Learned estimates of DFT results:

[ML-DFT (r2SCAN)] Sr2Nd2O5 in Pmna: bulk modulus B0 = 97 GPa
[ML-r2SCAN+rVV10] La6PdW2O13Cl5 in P-1, (10-1) surface: surface formation energy = 0.82 J/m²
[ML-DFT (r2SCAN)] Sr2Pb6C2S4Cl5 in C2/c: me* = 0.88 m_0
[ML-DFT (r2SCAN)] Ba4CoO4Te in P3m1: formation enthalpy = -2.32 eV atom⁻¹
[ML-DFT (r2SCAN)] ZnPt3 in Pmmn: direction-averaged coefficient of linear thermal expansion (CLTE) at 300 K = 10.8 10⁻⁶/K
[an ML model of a learned potential] melt-quenched amorphous Si27.5Sr7.7La3.5O47.8N13.5: ρ_mass = 3.36 g/cc
[ML-DFT (r2SCAN)] MnSb contact on SiGe(001): γ_int = 1.79 J/m²
[ML-r2SCAN+rVV10 with HSE06 band edges] P6_3/mcm Hf5Si3(10-10) contact to I-42d SiO2(110) (remark: this method failed a lab check): n-type Schottky barrier = 2.61 eV
[ML-DFT-PBEsol] TiCrCo2W2 in P6_3/mmc: bulk resistivity at room temperature = 67 μΩ cm
[ML-r2SCAN+rVV10 with HSE06 band edges] P-31m SrSb2O6(10-12)/R-3m KNdTe2(10-14) stack, lattice match 2 (remark: 4f levels left out): hole barrier from the film into the substrate = -3.59 eV
[ML-r2SCAN+rVV10 with HSE06 band edges] TaNb7S8Br3Cl21 in Cm, interstitial H (remark: further charges may be stable): (0/−1) CTL above the VBM = 1.71 eV
[ML-hybrid DFT (HSE06)] BaHf(BO3)2 in R-3c, Hf-site Fe (remark: further charges may be stable): (0/−1) CTL above the VBM = 0.93 eV
[ML-RPBE] MgGeC in P4/nmm, (001) surface: H adsorption energy (RPBE) = -0.05 eV
[ML-DFT (r2SCAN)] tribarium diphosphide in R-3c, (11-20) surface: surface formation energy = 0.49 J/m²
[ML-HSE06 with spin–orbit coupling] In0.5Al0.125Ga0.375As/Ga0.875Al0.125As on InP(001) (remark: this method failed a lab check): hole barrier from the first layer into the second layer = -0.17 eV
[ML-r2SCAN+rVV10] melt-quenched amorphous gallium-arsenic-selenium (11 at.% Ga, 40 at.% As and 49 at.% Se) (remark: a learned potential made the glass): mass density ρm = 4.57 g/cc
[ML-DFT (r2SCAN)] amorphous Si39Zr36Sn25 oxide (remark: a learned potential made the glass): dielectric constant κ (static) = 11.3
[ML-DFT (r2SCAN)] La11Y5Sc5Bi11O48 in C2, (100) surface: surface formation energy = 0.95 J/m²
[ML-r2SCAN+rVV10] melt-quenched amorphous Zn-Ge-Si-Ga-O (cation ratio Zn:Ge:Si:Ga = 54:29:11:6) (remark: a learned potential made the glass): mass density ρm = 4.72 g/cc
[ML-DFT (r2SCAN)] crystalline OsTa–amorphous HfO2 interface (remark: a learned potential made the glass; this method failed a lab check): effective workfunction Φ_eff = 4.11 eV
[ML-DFT (r2SCAN)] Mg6Pb2PSb in P-1: estimated band gap = 0.39 eV
[ML-DFT-PBEsol] Zn4TeS3 in I-42m, (001) surface: surface formation energy = 0.62 J/m²
[ML-r2SCAN+rVV10] Sr2SnGeSe4 in P2_1/m: me* = 0.32 m_0
[ML-r2SCAN+rVV10 with HSE06 band edges] Ir(100)–1L-WSSe (S side down) interface (remark: this method failed a lab check): n-type Schottky barrier = 0.80 eV